Estimates, from a fitted model

For each compound: ML-estimated band gap [electron volts]; ML-estimated Vickers hardness [GPa]; ML-estimated melting temperature [kelvin]; ML-estimated mean atomic volume [Å³]
Tl1.7Ag0.3SeO3: 3.10 1.3 790 18.79
H2NiS2 [C2/m]: 1.75 2.4 840 13.26
TlAgS0.5Se1.5: 1.00 0.78 810 26.9
AlRbS4Se: 2.61 1.4 750 26.7
Al2MgTe4 [I-4]: 2.70 2.2 1300 31.4
Hg2Se3Zn: 0.55 0.71 1200 26.3
Cd2AlHO4: 3.59 5.5 1500 11.15
B0.75In0.25O3H3: 5.37 1.5 580 8.82